Surrogate-model predictions for known or invented materials (not calculations):

[ML-DFT-r2SCAN] LaRbPO in P4/nmm, #129: C11 = 76 GPa
[ML-DFT-r2SCAN] Y6Ti35ReSbRh2 in I4/mmm, #139: bandgap calculated with spin–orbit coupling (SOC) = 0.00 eV
[ML-DFT-r2SCAN] BaIrCuGa in R3m, #160: ρ = 8.46 g cm⁻³
[ML-DFT-r2SCAN] MgZnS2 in Pna21, #33: total integrated IR intensity = 1344 km/mol